A fitted model's guesses for known or invented materials:

compound; symmetry; functional; hole effective mass [m_e]
RbK2PaSe4; P2/m; ML-r2SCAN+rVV10; 1.51
Ag2HfSiO5; Pna21, no. 33; ML-r²SCAN; 5.9
BaCaMgF8; P2, no. 3; ML-r²SCAN; 11.9
AcH3F6; R3m; ML-r²SCAN; 7.0